| crystal | space group | method | formation energy [eV/atom] |
|---|---|---|---|
| Sc<sub>3</sub>In<sub>5</sub>I<sub>6</sub>NCl<sub>3</sub> | #38 | ML-r2SCAN+rVV10 | -1.21 |
| Zr9Si3Mo3O32 | R-3m | ML-r2SCAN+U | -3.17 |
| RuUSe | #14 | ML-r2SCAN+rVV10 | -0.81 |
| Sc<sub>12</sub>In<sub>4</sub>AsN | #144 | ML-DFT-r2SCAN | -0.72 |
| Ba8Al | I4/mmm | ML-DFT-r2SCAN | 0.01 |
| AuHf₃N | Cmcm | ML-DFT-r2SCAN | -1.11 |
| Tl<sub>2</sub>HgAlI<sub>4</sub> | #12 | ML-r2SCAN+rVV10 | -0.54 |
| Be₂AgBS₄ | I4̄2m | ML-r2SCAN+rVV10 | -0.74 |